Estimates, from a fitted model

Columns: ML-estimated direct gap [eV]; ML-estimated highest zone-centre phonon frequency [cm⁻¹]
Ag2Eu3Si2S8 | 2.41 490
Co1.8Al0.2O3 | 1.65 710
NiAl2Se4 | 1.39 430
NiTl3S2 | 0.76 300
CoIn6Se10 | 1.45 240
Ba5S9Zr2 | 1.77 390
Sr2Na9P5O19 | 6.76 1100
GeS0.13Se0.87 | 1.24 280
Al0.1Ga1.9O3 | 5.23 780
Ge0.53Sn0.47S | 1.46 320
Sm9Rb4F31 | 10.22 470
aluminium monoselenide | 3.05 440
ZrHfCsTe5 | 0.58 220
SiTl6Te10 | 0.81 340
Gd1.99Nd0.01O3 | 5.41 580
Cu6ON4 (space group P21/c) | 1.28 970
Dy2Cs3I9 | 3.44 150
Ag2CeCl5 (space group R-3m) | 3.35 250
SnLiAs | 0.81 320
PdMgO3 | 2.41 640
Ca11Sb3PtN5 | 1.23 540
NbBiBa2S6 | 1.56 400
CsBaAs0.2P0.8S4 | 3.55 580
Ga2Fe2S5 | 1.30 450